Task: estimate the ML-r2SCAN+rVV10 result for tetragonal HgLiRbS2 (I-4m2).
Answer: me* 0.248 m_0

Task: estimate the ML-r²SCAN result for LaYO2(O2) (Cm).
Answer: me* 1.54 m_0

Q: What does ML-r2SCAN+rVV10 give for monoclinic Br4CaCl2H14N2Sn12 (P2_1/c)?
A: The me* is 0.68 m_0.

Q: What does ML-r²SCAN give for monoclinic K4Np3O12Y (P2_1/c)?
A: The me* is 5.6 m_0.

Q: What does ML-r2SCAN+rVV10 give for tetragonal Ca5PoSe4 (I4/m)?
A: The me* is 0.40 m_0.

Q: What does ML-r2SCAN+rVV10 give for Tl2Au2P2Se6 (C2/m)?
A: The me* is 0.32 m_0.

Task: estimate the ML-r2SCAN+rVV10 result for TiSi2S3F24 (P-4).
Answer: me* 33 m_0

Task: estimate the ML-r²SCAN result for BaSr2TiSe2O9 (P-1).
Answer: me* 3.5 m_0

Q: What does ML-r²SCAN give for cubic GaK (P-43n)?
A: The me* is 0.61 m_0.

Q: What does ML-r²SCAN give for Tb8Lu4Hf9O36 (C2221)?
A: The me* is 1.16 m_0.

Q: What does ML-r²SCAN give for Cs2Cu3TiF12 (P21/c)?
A: The me* is 12.7 m_0.

Q: What does ML-r²SCAN give for K3(CO3)F (R-3c)?
A: The me* is 0.59 m_0.